Estimated by a model fitted to DFT

1. SiC (F-43m, #216), interstitial W (W_i) diffusion, 3C, 2+ charge state: estimated r2SCAN migration barrier 1.92 eV
2. alpha-quartz SiO2 (P3_221, #154), Ga_Si–P_O pair: estimated HSE06 (remark: shallow levels aren't counted) (2+/4+) CTL above the VBM 0.94 eV
3. wurtzite ZnO (P63mc), N on O's site next to S on O's site: ML-HSE06 association energy (energy released on pairing) for N_O^••• + S_O^× -> (N_O–S_O)^••• 0.7 eV
4. zinc-blende GaAs (F-43m), As on Ga's site next to Ta on Ga's site: ML-estimated HSE06 association energy (energy released on pairing) for Fermi energy at the conduction band edge 0.37 eV
5. Cu2O (Pn-3m), Ge on Cu's site next to Y on Cu's site: surrogate HSE06 association energy (energy released on pairing) for Fermi energy at the valence band edge -0.83 eV
6. HfZrO4 (Pc, #7), Fe_Zr–I_O pair, ordered alloy: ML-estimated HSE06 association energy (energy released on pairing) for Fe_Zr′ + I_O^• -> (Fe_Zr–I_O)^× 1.07 eV
7. hexagonal GeO2, Zn_Ge–Mn_i pair: estimated HSE06 (remark: shallow levels aren't counted) (−/0) CTL above the VBM 4.01 eV
8. InGaZnO4 (P2/m), Ta on Ga's site next to interstitial H, an ordered alloy: surrogate HSE06 association energy (energy released on pairing) for Fermi energy at the conduction band edge -0.37 eV
9. alpha-Al2O3 (R-3c, #167), Zn_Al–C_i pair: surrogate HSE06 association energy (energy released on pairing) for Zn_Al′ + C_i′′ -> (Zn_Al–C_i)′′′ -0.4 eV
10. Ti (P6_3/mmc, #194), vacancy-mediated S diffusion on the Ti sublattice, hcp: ML-r2SCAN migration barrier 1.13 eV
11. rutile TiO2 (P4_2/mnm, #136), Ca_Ti–K_i pair: ML-estimated HSE06 association energy (energy released on pairing) for Ca_Ti^× + K_i^• -> (Ca_Ti–K_i)^• 0.21 eV
12. MgO, Nb_Mg–Cl_i pair: ML-estimated HSE06 (remark: shallow levels aren't counted) (2+/3+) CTL above the VBM 2.11 eV
13. HfO2 (Pca21), K on Hf's site next to interstitial F: surrogate HSE06 (remark: shallow levels aren't counted) (−/0) CTL above the VBM 1.24 eV
14. C (Fd-3m, #227), Cl_C–O_C pair: ML-HSE06 (remark: shallow levels aren't counted) (−/0) CTL above the VBM 3.74 eV
15. c-In2O3, v_O–Na_i pair: surrogate HSE06 association energy (energy released on pairing) for v_O^•• + Na_i^• -> (v_O–Na_i)^••• -0.65 eV
16. cubic Sc2O3, Ca_Sc–Si_Sc pair: ML-predicted HSE06 association energy (energy released on pairing) for Fermi energy at the conduction band edge 0.01 eV